ML-r2SCAN meta-GGA gives NiZn<sub>2</sub>Sn<sub>4</sub> (C2/m, No. 12) a ΔE<sub>f</sub> of 0.02 eV per atom. ML-r2SCAN meta-GGA gives melt-quenched amorphous titanium niobium tantalum oxide (Nb/(Ti+Nb+Ta) = 0.23, Ta/(Ti+Nb+Ta) = 0.21) (remark: a learned potential made the glass) a static dielectric constant of 26.5. ML-r2SCAN meta-GGA gives a-Co-B-Fe-Y (17 at.% B, 13 at.% Fe and 9 at.% Y, balance Co) (remark: a learned potential made the glass) a formation energy per atom of -0.02 eV per atom. ML-r²SCAN+rVV10 with HSE06 band edges predicts that ZnGa<sub>2</sub>O<sub>4</sub> (001) with a Sc (0001) overlayer has an n-type Schottky barrier of 0.16 eV.